Rough figures, taken from calculations and perturbed at random

At the approximate HSE06 level, the 1NN complex of the P vacancy with the Te-on-P substitution in zinc-blende GaP [F-43m] (remark: Te_P–v_P can rearrange into a lower defect; v_P can rearrange into a lower defect) shows a binding energy for Te_P(+1) + v_P(+1) → Te_P–v_P(+2) of -0.06 eV.
At the approximate HSE06 level, the nearest-neighbour pair of one H atom in an interstitial position and a single Be atom replacing C in diamond shows a binding energy for all-neutral constituents of 4.34 eV.
At the approximate HSE06 level, a complex of a vacancy on the O sublattice and the Na-on-Sn substitution at nearest-neighbour separation in α-SnO [P4/nmm] shows a binding energy at E_F = mid-gap of 0.61 eV.
At the approximate HSE06 level, a complex of a C_O substitution and a vacant oxygen site in HfO2 [Pca21] shows a +3/+2 level, VBM-referenced of 2.65 eV.
According to approximate HSE06, P on Ge's site next to a vacancy of Ge in alpha-quartz GeO2 [P3121] (remark: the host may rearrange around P_Ge–v_Ge(0); P_Ge–v_Ge can rearrange into a lower defect) has a transition level above valence band (0/-1) of 2.81 eV.
According to approximate HSE06, a vacant Ga site in the first coordination shell of the Al-on-Ga substitution in β-Ga2O3 [C2/m] (remark: Al_Ga–v_Ga can rearrange into a lower defect; v_Ga can rearrange into a lower defect) has a charge-neutral pair binding energy of -0.56 eV.
At the approximate HSE06 level, the Ca_Zr-Ga_Zr complex in monoclinic ZrO2 (remark: the host may rearrange around Ca_Zr–Ga_Zr(+1); a lower state of Ca_Zr–Ga_Zr(+1) may be missing; the host may rearrange around Ca_Zr–Ga_Zr(0)) shows a location of ε(+1/0) above the valence band edge of 0.48 eV.
According to approximate HSE06, diffusing Cu interstitials, q = +1 in CaF2 [Fm-3m] (fluorite-type) has a long-range migration barrier (in all three dimensions) of 1.49 eV.
According to approximate HSE06, one Zn atom in place of a host Al atom immediately neighbouring Hf on the Al sublattice in α-Al2O3 has a 0/-1 level, VBM-referenced of 7.12 eV.
At the approximate HSE06 level, a Ge atom occupying a Si site paired with a Cl_i interstitial in c-Si shows a binding energy associated with Ge_Si(0) + Cl_i(0) → Ge_Si–Cl_i(0) of 0.13 eV.
At the approximate HSE06 level, the 1NN complex of Nb occupying one Mo site with Se on the S sublattice in 2H-MoS2 [P63/mmc] shows a binding energy of the pair in charge state -1 of -0.59 eV.
At the approximate HSE06 level, a complex of the Li_Zn substitutional defect and a single Ag atom replacing Zn at nearest-neighbour separation in wurtzite ZnO (remark: Li_Zn probably holds its hole too weakly here) shows a fixed-charge binding energy (q = 0) of 0.39 eV.
According to approximate HSE06, the Re_W substitutional defect paired with a vacancy on the Se sublattice at nearest-neighbour distance in 2H-WSe2 [P63/mmc] has a +1/0 transition level relative to the CBM (downward) of 1.42 eV.
According to approximate HSE06, a complex of a gallium atom occupying an aluminum site and a zirconium atom occupying an aluminum site in wurtzite AlN has a neutral complex dissociation energy of 0.04 eV.